A fitted model's guesses for known or invented materials (not calculations):

formula, functional, interfacial dipole energy [eV]
P-3m1 Rb2PtC2(10-10) on Pm-3m SrTiO3(100), ML-r²SCAN+rVV10, -2.29
F-43m InSb(110) on Fm-3m MgSe(100), ML-r²SCAN+rVV10, 0.20
I4/mmm MoSi2 (101)/C2/c SnNb2O6 (001) stack, ML-r²SCAN+rVV10, 0.39
Pm-3m NbRh3 (110)/Fm-3m MgS (100) stack, ML-r²SCAN+rVV10, 0.99
Cmce Bi2TeO6(010) on I-42m Cu2CdSiTe4(001), ML-r²SCAN+rVV10, 0.90
Pcca BiGaO3 (001)/P-1 HfZrO4 (101) [baddeleyite (-101)] stack, ML-r²SCAN+rVV10, 0.35
P2/c InNbO4(110) on Fm-3m PbSe(100), ML-r²SCAN+rVV10, 0.31
P42/mnm Ti2N (111)/F-43m BAs (110) stack, ML-r²SCAN+rVV10, -0.55